Estimates for ideal, clean interfaces

1. cubic Ni₃Ge(110)/bcc Nb(100) stack: ML-predicted r2SCAN+rVV10 work of interfacial separation 4.9 J/m2